These notes report only estimates from a machine-learned model of what the named methods would give, not calculations or measurements. Some random noise has been added.

Entry for an interstitial Ni atom sitting between the LaB6 film and the Si(111) surface (remark: an idealized interface): ML-estimated r2SCAN bulk-to-interface segregation energy = -1.0 eV.
For the defect-pair binding energy (all species neutral, positive for attraction) of the nearest-neighbour configuration of the Ca_Sn substitutional defect and one As atom in place of a host O atom in SnO2 (P42/mnm), ML-estimated HSE06 yields about 2.9 eV.
The ML-estimated HSE06 result for the interstitial binding energy (relative to the existing neutral cluster and a distant neutral interstitial, positive if bound) of the Fe interstitial trapped by a vacancy with two C on neighbouring lattice sites in germanium is 4.1 eV.
The relaxed interfacial work of separation for Ta-ended 211 MAX-type Ta2AlC(0001) covered first with 1.3e15 atoms/cm² of C and then with Ag(001) (remark: not checked against measurements), according to ML-estimated r2SCAN, is 1.36 J/m².
Modelling a complex of one F atom in an interstitial position and one Te atom in place of a host As atom at nearest-neighbour separation in zinc-blende AlAs (remark: all defects neutral) with ML-estimated HSE06, one finds that the defect-defect binding energy is about 1.9 eV.
The ML-estimated r2SCAN+rVV10 result for the film-substrate work of separation (including relaxation, with the impurity remaining on the surface where it is more stable) of Ag(001) deposited over H at a dose of 6.3e14 cm^-2 on Ti-ended Mn5Si3-type Ti5Si3(0001) (remark: this method has passed no lab check, and failed one on pairs that react) is 1.9 J/m2.
At the ML-estimated r2SCAN level, the interfacial segregation energy (energy at the preferred interface site, taking the semiconductor interior as zero) for the Zn-on-Ge substitution where W meets Ge(001) (remark: an idealized interface) is about -0.7 eV.
We report the ML-estimated r2SCAN film-substrate work of separation (including relaxation, with the impurity remaining on the surface where it is more stable) for the TiN(001)-on-Si-ended A15-type V3Si(111) interface carrying 11.5 atoms of H per square nanometre (remark: not checked against measurements) as about 0.85 J/m².
Next is an interface holding O at 1/2 monolayer coverage between Ce(111) and C54-type TiSi2(111) (remark: this method has passed no lab check, and failed one on pairs that react), where ML-estimated r2SCAN+rVV10 puts the relaxed film-substrate work of separation at about 2.4 J/m².
We report the ML-estimated HSE06 complex binding energy (sum of the two neutral formation energies minus that of the neutral pair) for substitutional Y on the Si site and Ag at an interstitial site in adjacent positions in the SiGe, ordered as zinc blende (the real alloy is random) lattice as 2.9 eV.
